| crystal | space group | functional | birefringence in the long-wavelength limit |
|---|---|---|---|
| CeLa₃K₄Si₆S₁₆ | C2, No. 5 | ML-r2SCAN+rVV10 shifted to the HSE06 gap | 0.08 |
| LuCaO₄ | P1̄, No. 2 | ML-r2SCAN shifted to the HSE06 gap | 0.17 |